Surrogate-model predictions

With estimated r²SCAN+rVV10, we obtain for CaS(100) [Fm-3m] on top of InOF(101) [Fddd] a work of separation of 0.83 J/m².
With estimated r²SCAN+rVV10, we obtain for the SrO(110)–Cu3Au(111) interface (remark: this method failed a lab check: a work of adhesion's change between two substrates) a work of separation of 1.25 J/m².
With estimated r²SCAN+rVV10, we obtain for LiO(10-10) [P63/mmc] on top of BaMg2As2(0001) [P-3m1] a work of separation of 0.8 J/m².
Calculations on P63/mmc Tm(10-10) on R-3c Ni3C(11-23) with estimated r²SCAN+rVV10 yield a work of separation of 4.4 J/m².
Calculations on PtSn(10-11) [P63/mmc] on top of Re(10-10) [P63/mmc] with estimated r²SCAN+rVV10 yield a work of separation of 3.4 J/m².
With estimated r²SCAN+rVV10, we obtain for the VN(110)–Mo(110) interface (remark: this method has passed no lab check, and failed one on pairs that react) a work of separation of 4.35 J/m².
Calculations on HfN(100) [Fm-3m] on top of Te2SO7(010) [Pmn21] with estimated r²SCAN+rVV10 (remark: this method failed a lab check: work of separation) yield a work of separation of 1.46 J/m².
Calculations on P6/mmm MgB2(10-10) on I-42d CuGaS2(110) with estimated r²SCAN+rVV10 (remark: this method failed a lab check: work of separation) yield a work of separation of 1.91 J/m².
Calculations on CaZnF4(112) [I41/a] on top of CuAlS2(101) [I-42d] with estimated r²SCAN+rVV10 yield a work of separation of 1.02 J/m².
With estimated r²SCAN+rVV10, we obtain for ScGe(010) [Cmcm] on top of MgF2(110) [P42/mnm] (remark: this method failed a lab check: work of separation) a work of separation of 0.58 J/m².
Calculations on YPd3(110) [Pm-3m] on top of W5Si3(100) [I4/mcm] with estimated r²SCAN+rVV10 yield a work of separation of 3.27 J/m².
Calculations on BaPd(010) [Cmcm] on top of Mo2GaC(10-12) [P63/mmc] with estimated r²SCAN+rVV10 yield a work of separation of 1.75 J/m².
Calculations on BaAg5(0001) [P6/mmm] on top of Mo3Ga(110) [Pm-3n] with estimated r²SCAN+rVV10 yield a work of separation of 2.61 J/m².
Calculations on MgCu2(100) [Fd-3m] on top of MoB(001) [I41/amd] with estimated r²SCAN+rVV10 yield a work of separation of 3.19 J/m².
With estimated r²SCAN+rVV10, we obtain for Pm-3m ZrRu(100) on Fm-3m Mg2Sn(110) (remark: this method failed a lab check: work of separation) a work of separation of 2.99 J/m².
Calculations on GeSe(100) [Pnma] on top of KMgH3(110) [Pm-3m] with estimated r²SCAN+rVV10 yield a work of separation of 0.38 J/m².
With estimated r²SCAN+rVV10, we obtain for YMg(110) [Pm-3m] on top of Zr5Te4(100) [I4/m] a work of separation of 1.25 J/m².
Calculations on LuMg(110) [Pm-3m] on top of CdTe(110) [F-43m] with estimated r²SCAN+rVV10 (remark: this method failed a lab check: work of separation) yield a work of separation of 1.54 J/m².
Calculations on Fd-3m Ge(111) on P63mc PbI2(0001) with estimated r²SCAN+rVV10 yield a work of separation of 0.3 J/m².
With estimated r²SCAN+rVV10, we obtain for Cmcm Pd3Te2(110) on I4/mcm Zr2Ni(101) a work of separation of 3.86 J/m².
Calculations on TaO2(100) [P42/mnm] on top of LiI(100) [Fm-3m] with estimated r²SCAN+rVV10 (remark: this method failed a lab check: work of separation) yield a work of separation of 0.35 J/m².
With estimated r²SCAN+rVV10, we obtain for P-3m1 SnS2(0001) on F-43m YNiSb(110) a work of separation of 1.25 J/m².
With estimated r²SCAN+rVV10, we obtain for ZnO(10-10) [P63mc] on top of LaN(100) [Fm-3m] a work of separation of 1.51 J/m².
Calculations on Hf2Te(001) [C2/m] on top of La(0001) [P63/mmc] with estimated r²SCAN+rVV10 yield a work of separation of 1.63 J/m².
With estimated r²SCAN+rVV10, we obtain for the polar orthorhombic hafnia-type ZrO2(100)–Ir(111) interface (remark: this method failed a lab check: a work of adhesion's change between two substrates) a work of separation of 1.42 J/m².
Calculations on Cu3Al(100) [Pmmn] on top of Ag2SeO4(001) [Fddd] with estimated r²SCAN+rVV10 (remark: this method failed a lab check: work of separation) yield a work of separation of 2 J/m².
With estimated r²SCAN+rVV10, we obtain for Al(100) [Fm-3m] on top of TiS3(001) [P21/m] (remark: this method failed a lab check: work of separation) a work of separation of 0.76 J/m².
Calculations on Os(0001) on WSi2(110) (molybdenum disilicide structure) with estimated r²SCAN+rVV10 (remark: this method has passed no lab check, and failed one on pairs that react) yield a work of separation of 4.88 J/m².
Calculations on PtIn2(110) [Fm-3m] on top of SrSn(111) [Cmcm] with estimated r²SCAN+rVV10 yield a work of separation of 1.38 J/m².
With estimated r²SCAN+rVV10, we obtain for Ti2O(10-10) [P-3m1] on top of AuZn(110) [Pm-3m] a work of separation of 3.71 J/m².
With estimated r²SCAN+rVV10, we obtain for Pnma PdSi(011) on P21 Te2O5(001) (remark: this method failed a lab check: work of separation) a work of separation of 1.56 J/m².
With estimated r²SCAN+rVV10, we obtain for P-6m2 MoP(10-11) on P63/mmc Cr2AlC(0001) a work of separation of 4.83 J/m².